Cl3CuNa in P21/c, No. 14 by ML-r2SCAN meta-GGA => electron band mass 15.4 mₑ
PbBi2O5 in C2/c by ML-r²SCAN+U and HSE06 => static dielectric constant ε0 41.7
66.7ZrO2·33.3Ta2O5 glass by ML-r²SCAN+rVV10 (remark: a learned potential made the glass) => mass density 6.80 g/cm^3
amorphous In53Al33C14 oxide by ML-r²SCAN+rVV10 (remark: a learned potential made the glass) => energy of formation ΔEf -2.31 eV/atom